Machine-learning estimates, not calculations

Compound, Functional, Remark, Work of separation [J/m²]
HfB2(10-11) (P6/mmm) grown on MoP(10-10) (P-6m2), ML-predicted r2SCAN+rVV10, -, 3.15
ZnS(100) (F-43m) grown on ZnGeP2(100) (I-42d), ML-predicted r2SCAN+rVV10, -, 2.35
Cu(100) (Fm-3m) grown on MgB2(10-11) (P6/mmm), ML-predicted r2SCAN+rVV10, -, 2.67
Ta5B6(010) (Cmmm) grown on CdZnTe2(100) (P-4m2) [zincblende (110)], ML-predicted r2SCAN+rVV10, this method failed a lab check: work of separation, 1.25
V-ended SrVO3(001) with a Fe(110) overlayer, ML-predicted r2SCAN+rVV10, "this method has passed no lab check, and failed one on pairs that react", 2.37
P63/mmc Cr2AlC(0001) on I4/mmm TiAl3(001), ML-predicted r2SCAN+rVV10, -, 4.74
Cs(111) (Im-3m) grown on HfB12(111) (Fm-3m), ML-predicted r2SCAN+rVV10, -, 1.18
NdGa2(0001) (P6/mmm) grown on PtGe2(110) (Pnnm), ML-predicted r2SCAN+rVV10, -, 2.59